Within ML-DFT-PBEsol, the (11$\bar{2}$0) Ti$_9$Zn$_6$Bi$_2$As surface in P$\bar{6}$m2, no. 187 is found to have an electron work function of 4.13 eV. SrSi$_2$O$_5$ in Pnma, no. 62 was studied in ML-DFT-r2SCAN, where its direction-averaged coefficient of linear thermal expansion (CLTE) at room temperature equals 9.1 ×10⁻⁶ K⁻¹. Within ML-DFT-r2SCAN, Sr3Mg on amorphous HfSiO4 with 7 O/nm² between them (remark: a learned potential made the glass; this method failed a lab check) is found to have an effective work function of 3.68 eV. BaCa3Cu2Mo2O12 in P-1 was studied in ML-DFT-HSE06, where its high-frequency dielectric constant equals 4.60. MnPO$_3$F·2H$_2$O in P$\bar{1}$, no. 2 was studied in ML-DFT-HSE06, where its predicted E$_g$ equals 5.26 eV. BaSO$_4$ in P4$_1$, no. 76 was studied in ML-DFT-HSE06, where its predicted E$_g$ equals 7.55 eV. Within ML-HSE06, on the structure from r²SCAN, NaGa$_3$(N$_3$)N$_3$ in Pmn2$_1$, no. 31 is found to have a HSE06 electronic dielectric constant of 3.90. Within an ML model of a dielectric-dependent hybrid + spin-orbit coupling, the β-(Al$_{0.625}$Ga$_{0.375}$)$_2$O$_3$/β-Al$_{1.25}$In$_{0.5}$Ga$_{0.25}$O$_3$ heterojunction, coherently strained to (010)-oriented β-Al$_{0.25}$Ga$_{1.75}$O$_3$ (remark: this method failed a lab check) is found to have a conduction band offset of β-Al$_{1.25}$In$_{0.5}$Ga$_{0.25}$O$_3$ with respect to β-Al$_{1.25}$Ga$_{0.75}$O$_3$ of -0.96 eV. The (La_Ga + Ga_La) defect complex in La$_3$GaAgBS$_8$ in P$\bar{1}$, no. 2 (charge: 0) was studied in ML-DFT-r2SCAN, where its formation energy of a close antisite pair equals 2.59 eV. Within ML-r²SCAN+rVV10, a-As$_{51}$Hf$_{13}$Te$_{36}$ (remark: a learned potential made the glass) is found to have a formation energy E$_f$ of -0.14 eV per atom. A vanadium-on-antimony antisite in SbVO$_5$ in P2$_1$/c, no. 14 (at the chemical potential limit most favorable to the defect) was studied in ML-r²SCAN with HSE06 band edges (remark: further charges may be stable), where its E$_{form}$ (E$_F$ at midgap) equals 0.83 eV. V$_{64}$RhCu$_{31}$C$_{32}$ in P$\bar{6}$m2, no. 187 was studied in ML-DFT-PBEsol, where its formation energy per atom equals -0.34 eV per atom.